Machine-learning estimates, not calculations

Q: What does surrogate r2SCAN+rVV10 give for a TaRu(101)/ZrS3(001) junction (remark: this method failed a lab check: work of separation)?
A: The separation work is 2.3 J m⁻².

Q: What does surrogate r2SCAN+rVV10 give for a ScTe(10-10)/GaAs(111)B junction (remark: this method failed a lab check: work of separation)?
A: The separation work is 0.8 J m⁻².